Machine-learning estimates, not calculations

crystal  functional  remark  work of separation W_sep [J/m²]
F-43m LuNiSb(110) on C2/m BaBiO3(010)  ML-r²SCAN+rVV10  -  3
Fm-3m Co(100) on Pbam Ti9Se2(010)  ML-r²SCAN+rVV10  -  3.5
cubic ZrRu (111)/orthorhombic InSbS3 (001) stack  ML-r²SCAN+rVV10  this method failed a lab check: work of separation  3
Fd-3m MgCu2(111) on P42/mbc SeO2(100)  ML-r²SCAN+rVV10  this method failed a lab check: work of separation  3
orthorhombic perovskite SrRuO3 (010)/B2 TiTc (100) stack  ML-r²SCAN+rVV10  -  5.3
hexagonal Ti (0001)/cubic YB6 (110) stack  ML-r²SCAN+rVV10  -  4.6
hexagonal Ta2GaC (0001)/tetragonal BaTiO3 (110) stack  ML-r²SCAN+rVV10  this method failed a lab check: work of separation  2.2
tetragonal CuInSe2 (101)/trigonal TiS2 (0001) stack  ML-r²SCAN+rVV10  -  0.3
AuCu3-type TmIn3 (110)/cubic MgAu (110) stack  ML-r²SCAN+rVV10  -  1.8
Cmcm YSi(010) on Im-3m Li(100)  ML-r²SCAN+rVV10  -  1.2
Pm-3n V3Sb(100) on Pm-3m BaMoO3(100)  ML-r²SCAN+rVV10  -  3.2
Pm-3m PrCd(110) on Pnma GeSe(100)  ML-r²SCAN+rVV10  this method failed a lab check: work of separation  1.5
Fm-3m AcH2(111) on Fm-3m PbS(100)  ML-r²SCAN+rVV10  this method failed a lab check: work of separation  1.3
L12 ThRh3 (100)/hexagonal SrAg5 (0001) stack  ML-r²SCAN+rVV10  -  3.1
monoclinic NbAs2 (20-1)/tetragonal YB4 (001) stack  ML-r²SCAN+rVV10  -  2.4
hexagonal Ti (10-11)/bct Pa (110) stack  ML-r²SCAN+rVV10  -  3.5
hexagonal Cd (10-10)/orthorhombic TiGe2 (111) stack  ML-r²SCAN+rVV10  -  1.1
cubic LaSe (100)/cubic ZrO2 (111) stack  ML-r²SCAN+rVV10  this method failed a lab check: work of separation  1
cubic ZrRu (100)/tetragonal La2O2Te (101) stack  ML-r²SCAN+rVV10  this method failed a lab check: work of separation  1.5
hexagonal Ti (10-10)/hexagonal Co (0001) stack  ML-r²SCAN+rVV10  -  4.8
B-terminated ScB2 (0001) (aluminium diboride type) covered by Au (111)  ML-r²SCAN+rVV10  this method has passed no lab check, and failed one on pairs that react  2.7
NiAs-type RhTe (10-10)/hexagonal perovskite Ba5Nb4O15 (0001) stack  ML-r²SCAN+rVV10  this method failed a lab check: work of separation  0.3
B27-TiB (101)/CrB-type NiB (010) stack  ML-r²SCAN+rVV10  -  4.2
tetragonal Sn (100)/α-Pt2Si (112) stack  ML-r²SCAN+rVV10  -  1.9
hexagonal Co (10-10)/cubic KZnF3 (110) stack  ML-r²SCAN+rVV10  this method failed a lab check: work of separation  0.9
orthorhombic ScGe (010)/cubic Nb3Sn (110) stack  ML-r²SCAN+rVV10  -  2.9
orthorhombic NbB (010)/L10 MnPt (110) stack  ML-r²SCAN+rVV10  -  4.1
P6/mmm BaAg5(11-21) on R-3m Bi(01-12)  ML-r²SCAN+rVV10  -  1.1
perovskite KTaO3 (110)/cubic GaP (100) stack  ML-r²SCAN+rVV10  -  0.8
cubic V3Ge (111)/hexagonal WS2 (0001) stack  ML-r²SCAN+rVV10  this method failed a lab check: work of separation  1.3
hexagonal Nb4AlC3 (0001)/trigonal TiTe2 (0001) stack  ML-r²SCAN+rVV10  -  1.9
tetragonal WSi2 (001)/cubic InSb (100) stack  ML-r²SCAN+rVV10  this method failed a lab check: work of separation  1.4